ML-r2SCAN+rVV10 predicts that aluminum-hafnium-sulfur glass (45 at.% Al, 11 at.% Hf and 44 at.% S) (remark: a learned potential made the glass) has an E-modulus of 80 GPa.

ML-r2SCAN+rVV10 gives SiB2.263C0.579N1.421 glass (2.391 g/cm3) (remark: a learned potential made the glass) an E-modulus of 204 GPa.

ML-r2SCAN+rVV10 gives amorphous Ti65Pb22Co13 oxide (remark: a learned potential made the glass) an E-modulus of 83 GPa.

ML-r2SCAN+rVV10 gives amorphous Si78Y22 oxide (remark: a learned potential made the glass) an E-modulus of 72 GPa.